According to ML-r²SCAN+rVV10, TiRu2P3 in P212121 has an estimated energy gap of 0.0 eV.
According to ML-r2SCAN, melt-quenched amorphous Si0.89La0.11O0.835N0.74 (remark: a learned potential made the glass) has a zero-frequency dielectric constant of 8.
According to ML-r2SCAN, Y2RhBSi in P4/mmm has a bare plasma frequency ω_pl of 4.0 eV.
At the ML-r2SCAN level, Ga5Ag6Ta in Cmmm, no. 65 shows an estimated energy gap of 0.0 eV.